Predictions of a model fitted to DFT for possibly hypothetical materials (not first-principles results)

triclinic CaAl4Cu2Br6Cl10 (#2) by ML-DFT-HSE06 → predicted band-gap energy 4.5 eV
rhombohedral PbSiTe3 (#148) by ML-DFT-HSE06 → predicted band-gap energy 1.2 eV
CaSiAs2S6 (Cm) by ML-DFT-HSE06 → predicted band-gap energy 2.7 eV
monoclinic Cu2AlSe2S (#9) by ML-DFT-HSE06 → predicted band-gap energy 0.0 eV
monoclinic Cs2Ag2MnCl6 (#12) by ML-DFT-HSE06 → predicted band-gap energy 3.8 eV
triclinic ZnIn14TcO24 (#2) by ML-GW (G₀W₀@r2SCAN) → predicted band-gap energy 2.0 eV
cubic Ba2CoUO6 (#225) by ML-DFT-HSE06 → predicted band-gap energy 3.2 eV
rhombohedral Li2PuCl6 (#148) by ML-HSE06+D3 → predicted band-gap energy 2.8 eV
tetragonal Sr3BiSn12O15N (#81) by ML-DFT-HSE06 → predicted band-gap energy 1.7 eV
tetragonal Zn2SiGeP4 (#82) by ML-HSE06+D3 → predicted band-gap energy 1.9 eV
monoclinic Mg2BiPbSeI7 (#11) by ML-DFT-HSE06 → predicted band-gap energy 2.5 eV
SrGeF4 (P4/nmm) by ML-DFT-HSE06 → predicted band-gap energy 5.3 eV
HgOsO4 (P-3m1) by ML-DFT-HSE06 → predicted band-gap energy 1.7 eV
Bi3Al5O12 (Ia-3d) by ML-DFT-HSE06 → predicted band-gap energy 4.4 eV
orthorhombic monocalcium aluminate (#62) by an ML model of an optimally tuned hybrid → predicted band-gap energy 8.4 eV
rhombohedral Zn3Cr2Sn3O12 (#148) by ML-DFT-HSE06 → predicted band-gap energy 3.4 eV